Estimated by a model fitted to DFT

With surrogate r2SCAN+rVV10, we obtain for I41/amd Sn(101) on I4/mcm Ni2B(110) a separation work of 3.34 J/m2. With surrogate r2SCAN+rVV10, we obtain for Pnma LaGaO3(110) on P212121 BaGeO3(001) a separation work of 0.92 J/m2. Calculations on Fd-3m LaRu2(111) on Fd-3m NdPt2(111) with surrogate r2SCAN+rVV10 yield a separation work of 3.72 J/m2. With surrogate r2SCAN+rVV10, we obtain for the P6_3/mmc MnAs(10-10)/P4/mmm CoPt(101) interface a separation work of 2.41 J/m2.